# Values estimated by a neural network for materials that may not exist (not calculations)

When P63/mmc Ti2AlN(0001) on Pm-3m HoTl(100) is calculated with ML-r²SCAN+rVV10 (remark: this method failed a lab check), the ideal work of separation is 3.29 J m-2.
When Cmcm Sr3Sn2O7(100) on P4mm PbTiO3(100) is calculated with ML-r²SCAN+rVV10 (remark: this method failed a lab check), the ideal work of separation is 2.79 J m-2.
We ran ML-r²SCAN+rVV10 on tetragonal dihafnium silicide (101) deposited on tetragonal copper(I) sulfide (100) (remark: this method failed a lab check) and found that its ideal work of separation is 2.71 J m-2.
When tetragonal FeNi (100) deposited on bcc tungsten (110) is calculated with ML-r²SCAN+rVV10 (remark: this method failed a lab check), the ideal work of separation is 5.12 J m-2.
We ran ML-r²SCAN+rVV10 on hexagonal BaAgSb (0001) deposited on rhombohedral Bi2Te2S (0001) (remark: this method failed a lab check) and found that its ideal work of separation is 0.54 J m-2.
When tetragonal Ta2Ni (101) deposited on kesterite CZTS (100) is calculated with ML-r²SCAN+rVV10 (remark: this method failed a lab check), the ideal work of separation is 3.47 J m-2.
We ran ML-r²SCAN+rVV10 on cubic sodium chloride (100) deposited on orthorhombic Ti3B4 (001) (remark: this method failed a lab check) and found that its ideal work of separation is 0.69 J m-2.
We ran ML-r²SCAN+rVV10 on rock-salt lutetium nitride (100) deposited on cubic sodium chloride (100), fit 2 (remark: this method failed a lab check) and found that its ideal work of separation is 0.42 J m-2.
When trigonal magnesium iodide (0001) deposited on wurtzite-derived Mg2PN3 (100) is calculated with ML-r²SCAN+rVV10 (remark: this method failed a lab check), the ideal work of separation is 0.28 J m-2.
When β-Mo2N (101) deposited on cubic lead telluride (110) is calculated with ML-r²SCAN+rVV10 (remark: this method failed a lab check), the ideal work of separation is 2.47 J m-2.
When Fm-3m KI(100) on P4/mmm FePd(001) is calculated with ML-r²SCAN+rVV10 (remark: this method failed a lab check), the ideal work of separation is 0.69 J m-2.
When Pmmn Cu3Al(100) on P63/mmc Sm(0001) is calculated with ML-r²SCAN+rVV10 (remark: this method failed a lab check), the ideal work of separation is 2.86 J m-2.
We ran ML-r²SCAN+rVV10 on fcc platinum (110) deposited on trigonal AgScSe2 (10-10) (remark: this method failed a lab check) and found that its ideal work of separation is 2.29 J m-2.
When orthorhombic strontium pyrotantalate (010) deposited on perovskite lanthanum rhodate (001) is calculated with ML-r²SCAN+rVV10 (remark: this method failed a lab check), the ideal work of separation is 1.29 J m-2.
We ran ML-r²SCAN+rVV10 on rhombohedral silver indium oxide (01-12) deposited on cubic boron phosphide (110) (remark: this method failed a lab check) and found that its ideal work of separation is 1.77 J m-2.
We ran ML-r²SCAN+rVV10 on R-3c GaF3(10-14) on Pm-3m BaSnO3(110) (remark: this method failed a lab check) and found that its ideal work of separation is 2.23 J m-2.
We ran ML-r²SCAN+rVV10 on monoclinic Ba3As14 (011) deposited on orthorhombic barium titanate (100), fit 2 (remark: this method failed a lab check) and found that its ideal work of separation is 0.48 J m-2.
When cubic barium stannate (110) deposited on tetragonal zirconia (100) is calculated with ML-r²SCAN+rVV10 (remark: this method failed a lab check), the ideal work of separation is 1.85 J m-2.
When bcc tantalum (100) deposited on trigonal SrMg2As2 (0001) is calculated with ML-r²SCAN+rVV10 (remark: this method failed a lab check), the ideal work of separation is 1.83 J m-2.
When R-3c Cr2O3(01-12) on Fd-3m Ge(100) is calculated with ML-r²SCAN+rVV10 (remark: this method failed a lab check), the ideal work of separation is 1.11 J m-2.
When cubic niobium monoxide (100) deposited on orthorhombic bismuth sulfide (100), fit 2 is calculated with ML-r²SCAN+rVV10 (remark: this method failed a lab check), the ideal work of separation is 2.47 J m-2.
We ran ML-r²SCAN+rVV10 on P-6m2 MoP(10-11) on P21/c Sr2B2O5(001) (remark: this method failed a lab check) and found that its ideal work of separation is 1.07 J m-2.
When cubic titanium nitride (100) deposited on perovskite lanthanum rhodate (110) is calculated with ML-r²SCAN+rVV10 (remark: this method failed a lab check), the ideal work of separation is 2.46 J m-2.
When cubic TbHg (110) deposited on hexagonal indium nitride (10-10) is calculated with ML-r²SCAN+rVV10 (remark: this method failed a lab check), the ideal work of separation is 2.52 J m-2.
When rhombohedral bismuth selenide (0001) deposited on fcc copper (110), fit 3 is calculated with ML-r²SCAN+rVV10 (remark: this method failed a lab check), the ideal work of separation is 1.31 J m-2.
When monoclinic zinc metavanadate (201) deposited on tetragonal Cu2HgGeS4 (001) is calculated with ML-r²SCAN+rVV10 (remark: this method failed a lab check), the ideal work of separation is 0.33 J m-2.
We ran ML-r²SCAN+rVV10 on cubic Ba3SnO (100) deposited on cubic zirconium nitride (100) (remark: this method failed a lab check) and found that its ideal work of separation is 1.15 J m-2.
We ran ML-r²SCAN+rVV10 on rhombohedral RbYS2 (10-14) deposited on cubic strontium titanate (110) (remark: this method failed a lab check) and found that its ideal work of separation is 0.72 J m-2.
We ran ML-r²SCAN+rVV10 on orthorhombic platinum digermanide (010) deposited on cubic silicon (100), fit 2 (remark: this method failed a lab check) and found that its ideal work of separation is 2.21 J m-2.
We ran ML-r²SCAN+rVV10 on rhombohedral titanium(III) oxide (01-12) deposited on hexagonal silicon nitride (10-10), fit 3 (remark: this method failed a lab check) and found that its ideal work of separation is 2.45 J m-2.
We ran ML-r²SCAN+rVV10 on fcc gold (111) deposited on fergusonite neodymium niobate (110) (remark: this method failed a lab check) and found that its ideal work of separation is 0.69 J m-2.
When cubic manganese selenide (100) deposited on titanium dioxide (112) [I41/amd] is calculated with ML-r²SCAN+rVV10 (remark: this method failed a lab check), the ideal work of separation is 0.78 J m-2.